ML-r2SCAN with HSE06's shift predicts that Al-B-Si-O-N glass (cation ratio Al:B:Si = 49:31:20, N/(N+O) = 0.12) (remark: a learned potential made the glass; this method failed a lab check) has an estimated Tauc gap of 5.96 eV.

ML-r2SCAN+rVV10 gives Ba4As2Se (space group Fd-3m) (remark: without LO-TO splitting) a highest zone-center phonon frequency of 164 cm⁻¹.

ML-BEEF-vdW, on RPBE's structures gives the (110) surface of Co2FeCu (space group Fm-3m) an adsorption energy of CH3 by BEEF-vdW of 0.63 eV.

ML-r2SCAN+rVV10 predicts that TiGa₃ (112)/tetragonal BaTiO₃ (100), coincidence cell 2 (remark: this method failed a lab check) has a work of separation of 1.63 J/m².

ML-r2SCAN+D3 predicts that SrSe glass (atomic ratio Sr:Se = 10:90) (remark: a learned potential made the glass) has a formation energy of -0.11 eV/atom.

ML-DFT-r2SCAN predicts that the (001) face of TaSr₂O₃N (space group Cmcm, no. 63) (from the bulk band edges) has an ionization potential of 4.58 eV.

ML-DFT-r2SCAN gives PtPdMn₂ (space group I4/mmm, no. 139) an estimated band gap of 0.00 eV.

ML-DFT-r2SCAN predicts that PtErGe₂ (space group Immm, no. 71) has a formation energy of -0.92 eV per atom.

ML-DFT-r2SCAN predicts that the S–Rb exchange defect in dirubidium tetrathiomolybdate (space group P1̄, no. 2) (charge: 0) has an energy to exchange two nearby atoms of 3.05 eV.

ML-r2SCAN+U predicts that the (101̄) face of CrAlNa₂O₄ (space group P2/m, no. 10) (from the bulk band edges) has an ionization potential of 4.23 eV.

ML-r2SCAN on a learned potential's paths predicts that Au migration by the vacancy mechanism in Rh5Au8 (space group I-43m) (path: the easiest) has a migration barrier of 0.62 eV.

ML-r2SCANh gives SrAg2SnGeSe5 (space group Cm) (remark: without LO-TO splitting) a highest zone-center phonon frequency of 270 cm⁻¹.

ML-r2SCAN+rVV10 gives ZrSiS/MoSe₂ monolayer a unrelaxed work of separation of 0.30 J/m².

ML-HSE06 + spin-orbit coupling predicts that Hg0.3125Zn0.6875S/GaAs0.8125P0.1875 on GaAs(110) (remark: this method failed a lab check) has an electron barrier from the first layer into the second of 0.57 eV.

ML-r2SCAN+rVV10 with HSE06 band edges predicts that Pt (001) in contact with Ca-terminated CaTiO₃ (010) (orthorhombic perovskite type) has an electron barrier of 1.53 eV.

ML-r2SCAN with HSE06 band edges predicts that the Zr₂Ni/AlN (0001̄) contact (remark: this method failed a lab check) has an electron barrier of 1.49 eV.